Estimated by a model fitted to DFT

crystal & space group & case & theory & remark & result \\
\hline
β-Ga2O3 & - & complex of a Ta atom occupying a Ga site and an O_i interstitial & surrogate HSE06 & shallow levels aren't counted & +2/0 charge-state transition energy above the VBM 2.03 eV \\
4H-SiC & - & Y_Si substitutional defect paired with a single Be atom replacing Si at nearest-neighbour distance & ML-predicted HSE06 & shallow levels aren't counted & ε(+1/0) measured down from the conduction band edge 2.95 eV \\
C & Fd-3m & Sb on the C sublattice as a nearest neighbour of a vacancy on the C sublattice & ML-predicted HSE06 & shallow levels aren't counted & position of the 0/-1 level above the VBM 2.26 eV \\
monoclinic HfO2 & P21/c & nearest-neighbor pair of Sr substituting for Hf and a Cd_Hf substitution & surrogate HSE06 & shallow levels aren't counted & transition level below conduction band (-1/-2) 4.53 eV \\
α-Al2O3 & - & one N atom in an interstitial position as a nearest neighbour of the Cl_O substitutional defect & surrogate HSE06 & shallow levels aren't counted & +3/+2 transition level relative to the CBM (downward) 7.02 eV \\
wurtzite AlN & - & complex of As on the N site and Cl substituting for N & surrogate HSE06 & - & pair binding energy for a Fermi level at the valence band's top -1.69 eV \\
monoclinic ZrO2 & - & vacancy of O next to interstitial Cu & estimated HSE06 & - & binding energy when E_F lies at the host's own trapped hole's level -0.77 eV \\
zinc-blende GaP & F-43m & In_Ga-Nb_Ga pair & ML-HSE06 & shallow levels aren't counted & transition level above valence band (+2/+1) 0.6 eV \\
wurtzite GaN & - & Mn atom at an interstitial site with charge +1 & estimated r2SCAN & - & rate-limiting migration barrier 1.13 eV \\
rutile GeO2 & P42/mnm & As_Ge substitution next to a tin atom occupying a germanium site & ML-estimated HSE06 & - & binding energy with pair and constituents neutral 0.03 eV \\
rhombohedral LaAlO3 & - & nearest-neighbor pair of Sr replacing a La atom and Si in place of one La atom & ML-HSE06 & - & energy gain upon Si_La(+2) + Sr_La(-1) → Si_La–Sr_La(+1) 0.43 eV \\
HfSiO4 & I41/amd & Au interstitial with charge +3, zircon-type & ML-r2SCAN & - & migration barrier 0.9 eV \\
β-Si3N4 & - & Ga on the N site next to Si replacing a N atom & ML-HSE06 & - & binding energy (positive if they attract) (Fermi level at the valence band's top) 0.12 eV \\
HfZrO4 & Pc & Mn interstitial and Ge occupying one Zr site side by side, an ordered alloy & ML-HSE06 & - & neutral-state association energy 0.74 eV \\
AlAs & F-43m & vacancy-mediated O_As (V_As partner) carrying total charge 0, zinc-blende & ML-estimated HSE06 & - & migration barrier 2.61 eV \\
CuAu-type InGaAs2 & - & Mg_Ga-Mn_Ga pair, an ordered alloy & estimated HSE06 & shallow levels aren't counted & transition level above valence band (-1/-2) 0.46 eV \\
wurtzite BeO & P63mc & Ag_Be-Fe_i complex & estimated HSE06 & shallow levels aren't counted & ε(-3/-5) above the valence band maximum 9.55 eV \\
tetragonal SrTiO3 & I4/mcm & As-on-O substitution immediately neighbouring Be substituting for Ti & ML-predicted HSE06 & shallow levels aren't counted & ε(-1/-2) above the valence band maximum 2.31 eV \\
diamond cubic Si & Fd-3m & nearest-neighbor pair of Mg at a Si site and substitutional B on the Si sublattice & ML-HSE06 & - & reaction energy gain for B_Si(-1) + Mg_Si(-1) → B_Si–Mg_Si(-2) 0.01 eV \\
zinc-blende BAs & - & missing boron atom next to an extra, interstitial nitrogen atom & ML-predicted HSE06 & shallow levels aren't counted & (-1/-2) level measured from the valence band maximum 1.28 eV \\
Ge & - & Ti interstitial in charge state 0, diamond-cubic & estimated r2SCAN & - & long-range migration barrier 1.2 eV \\
ZB GaAs & - & one F atom in an interstitial position with a single N atom replacing As as its nearest neighbour & ML-estimated HSE06 & - & charge-neutral pair binding energy 0.49 eV \\
ZnSe & F-43m & interstitial As diffusion, zinc-blende, charge 0 & surrogate r2SCAN & - & activation energy for migration 0.54 eV \\
rock-salt MgO & - & Hf in place of one Mg atom paired with Zn in place of one Mg atom & ML-HSE06 & shallow levels aren't counted & transition level below conduction band (+2/+1) 1.4 eV \\
cubic Sc2O3 & Ia-3 & Li atom at an interstitial site beside Si replacing an O atom & estimated HSE06 & shallow levels aren't counted & location of ε(0/-1) above the valence band edge 3.47 eV \\
anatase TiO2 & I41/amd & Al on Ti's site next to Mn on Ti's site & estimated HSE06 & - & binding energy (positive if they attract) (Al_Ti(-1) + Mn_Ti(+1) → Al_Ti–Mn_Ti(0)) 0.24 eV \\
α-quartz SiO2 & P3221 & Ca_Si substitution next to a F_i interstitial & ML-estimated HSE06 & - & fixed-charge binding energy for Ca_Si(-1) + F_i(-1) → Ca_Si–F_i(-2) 0.59 eV \\
2H-WSe2 & - & first-neighbour pair formed by one La atom in place of a host W atom and one Mg atom in place of a host W atom & ML-predicted HSE06 & shallow levels aren't counted & energy of the +1/0 transition above the valence band top 0.24 eV \\
InGaZnO4 & P2/m & Sn-on-Ga substitution and Na on the In sublattice on neighbouring sites, an ordered alloy & surrogate HSE06 & - & binding energy for all-neutral constituents 2.81 eV \\
h-BN & P63/mmc & lithium atom occupying a boron site paired with zirconium on the boron site & estimated HSE06 & shallow levels aren't counted & -1/-2 charge-state transition energy above the VBM 5.26 eV \\
CdTe & - & Mn_int with charge +2, zinc-blende & surrogate HSE06 & - & migration barrier 0.59 eV \\
B4 ZnO & - & Ca in place of one Zn atom next to substitutional Cu on the Zn sublattice & ML-estimated HSE06 & - & binding energy associated with Ca_Zn(0) + Cu_Zn(0) → Ca_Zn–Cu_Zn(0) 0.08 eV \\